Machine-learning estimates, not calculations

crystal, symmetry, system, method, fixed-charge binding energy for K_Hf(-1) + Sr_Hf(0) → K_Hf–Sr_Hf(-1) [eV]
monoclinic HfO2, P21/c, K in place of one Hf atom next to Sr in place of one Hf atom, ML-estimated HSE06, 1.76